Estimated by a model fitted to DFT

Pnma YScO3(001) on Pbam Bi2Al4O9(010) by ML-estimated r2SCAN+rVV10 -> ideal work of separation 0.63 J/m2
cubic calcium oxide (100) on top of orthorhombic beryllium silicon nitride (010) by ML-estimated r2SCAN+rVV10 -> ideal work of separation 2.46 J/m2
cubic silicon (100) on top of orthorhombic bismuth indate (100) by ML-estimated r2SCAN+rVV10 -> ideal work of separation 1.86 J/m2
hexagonal tungsten diboride (0001) on top of zinc-blende beryllium telluride (111)A by ML-estimated r2SCAN+rVV10 (remark: this method failed a lab check: work of separation) -> ideal work of separation 2.37 J/m2
P4/nmm PrOCl(001) on Cmce KO(010) by ML-estimated r2SCAN+rVV10 -> ideal work of separation 0.24 J/m2
hexagonal palladium monotelluride (101̄0) on top of rhombohedral zinc metagermanate (0001) by ML-estimated r2SCAN+rVV10 (remark: this method failed a lab check: work of separation) -> ideal work of separation 0.44 J/m2
Pmmn TaNi3(001) on P4/nmm PbBrF(001) by ML-estimated r2SCAN+rVV10 (remark: this method failed a lab check: work of separation) -> ideal work of separation 0.67 J/m2
orthorhombic platinum silicide (101) on top of cubic iron (110) by ML-estimated r2SCAN+rVV10 -> ideal work of separation 3.84 J/m2
Pm-3m LuPd(110) on P4/mmm FePt(100) by ML-estimated r2SCAN+rVV10 -> ideal work of separation 3.61 J/m2
cubic zinc selenide (110) on top of trigonal SrMg₂N₂ (0001) by ML-estimated r2SCAN+rVV10 -> ideal work of separation 0.59 J/m2
fcc actinium (111) on top of cubic osmium monosilicide (100) by ML-estimated r2SCAN+rVV10 (remark: this method failed a lab check: work of separation) -> ideal work of separation 3.53 J/m2
cubic MgSe₂ (100) on top of cubic calcium sulfide (100) by ML-estimated r2SCAN+rVV10 -> ideal work of separation 0.38 J/m2
tetragonal molybdenum dioxide (100) on top of orthorhombic lithium triborate (100) by ML-estimated r2SCAN+rVV10 (remark: this method failed a lab check: work of separation) -> ideal work of separation 1.22 J/m2
barium (110) on a Ta-ended ditantalum nitride (0001) substrate by ML-estimated r2SCAN+rVV10 (remark: this method has passed no lab check, and failed one on pairs that react) -> ideal work of separation 2.08 J/m2
P63/m Nb3Te4(10-10) on Pm-3m Sr3BiN(100) by ML-estimated r2SCAN+rVV10 (remark: this method failed a lab check: work of separation) -> ideal work of separation 1.5 J/m2
rock-salt neodymium monotelluride (100) on top of ε-GaSe (0001) by ML-estimated r2SCAN+rVV10 (remark: this method failed a lab check: work of separation) -> ideal work of separation 0.4 J/m2
tetragonal copper dialuminide (101) on top of enargite Cu₃AsS₄ (010) by ML-estimated r2SCAN+rVV10 (remark: this method failed a lab check: work of separation) -> ideal work of separation 1.81 J/m2
cubic Ba₃SnO (110) on top of hexagonal molybdenum mononitride (101̄0) by ML-estimated r2SCAN+rVV10 -> ideal work of separation 1.02 J/m2
C2/m NbAs2(001) on I-42d AgGaTe2(101) by ML-estimated r2SCAN+rVV10 (remark: this method failed a lab check: work of separation) -> ideal work of separation 1.46 J/m2
cubic MgAu (111) on top of β-Ta₂N (0001) by ML-estimated r2SCAN+rVV10 -> ideal work of separation 3.12 J/m2
fcc lead (111) on top of hexagonal zirconium diboride (0001) by ML-estimated r2SCAN+rVV10 -> ideal work of separation 2.59 J/m2
P63/mmc Hf(10-10) on I4/mmm HfH2(112) by ML-estimated r2SCAN+rVV10 -> ideal work of separation 3.97 J/m2
orthorhombic Cu₂SnTe₃ (010) on top of tetragonal germanium dioxide (100) by ML-estimated r2SCAN+rVV10 (remark: this method failed a lab check: work of separation) -> ideal work of separation 0.36 J/m2
molybdenum (110) on an antimony trioxide (100) substrate by ML-estimated r2SCAN+rVV10 (remark: this method failed a lab check: a work of adhesion's change between two substrates) -> ideal work of separation 0.87 J/m2
P63/mmc MnTe(0001) on R-3m SrCN2(01-12) by ML-estimated r2SCAN+rVV10 -> ideal work of separation 0.31 J/m2
Pm-3m ZrIr3(110) on Pm-3n W(100) by ML-estimated r2SCAN+rVV10 -> ideal work of separation 6.38 J/m2
orthorhombic Pd₃S (110) on top of trigonal tin disulfide (0001) by ML-estimated r2SCAN+rVV10 (remark: this method failed a lab check: work of separation) -> ideal work of separation 1.08 J/m2
cubic NiMnSb (111) on top of cubic TaIr₃ (111) by ML-estimated r2SCAN+rVV10 -> ideal work of separation 4.03 J/m2
I-42d CaGeN2(110) on P63mc InN(10-10) by ML-estimated r2SCAN+rVV10 -> ideal work of separation 1.27 J/m2
trigonal tellurium (101̄0) on top of tetragonal nickel fluoride (110) by ML-estimated r2SCAN+rVV10 -> ideal work of separation 0.28 J/m2
orthorhombic hafnium monosilicide (210) on top of hexagonal tungsten carbide (112̄0) by ML-estimated r2SCAN+rVV10 -> ideal work of separation 3.87 J/m2
cubic Ta₃Al₂C (100) on top of cubic iron (100) by ML-estimated r2SCAN+rVV10 -> ideal work of separation 3.91 J/m2